Machine-learning estimates, not calculations

Task: estimate the surrogate r2SCAN+rVV10 result for Pmmn ruthenium diboride (110)/Pnma hafnium monosilicide (110).
Answer: work of separation 3.4 J m⁻²

Q: What does surrogate r2SCAN+rVV10 give for I4/m Ta4N5(100)/P4/nmm lanthanum oxyfluoride (101) (remark: this method failed a lab check: work of separation)?
A: The work of separation is 1.91 J m⁻².

Q: What does surrogate r2SCAN+rVV10 give for Pm-3m PdCu3(100)/I222 Ag2BaSnSe4(001) (remark: this method failed a lab check: work of separation)?
A: The work of separation is 1.62 J m⁻².

Task: estimate the surrogate r2SCAN+rVV10 result for I41/amd yttrium disilicide (001)/P4/nmm PrSF(001) (remark: this method failed a lab check: work of separation).
Answer: work of separation 0.97 J m⁻²